{"formula": "amorphous B61Si17Na16Al6 oxide", "xc": "ML-r²SCAN+rVV10", "remark": "a learned potential made the glass", "volumetric mass density [g/cm3]": 2.1}
{"formula": "amorphous Al-Si-Ti-O (cation ratio Al:Si:Ti = 55:36:9)", "xc": "ML-DFT-r2SCAN", "remark": "a learned potential made the glass", "formation energy per atom (ΔEf) [eV atom⁻¹]": -3.0}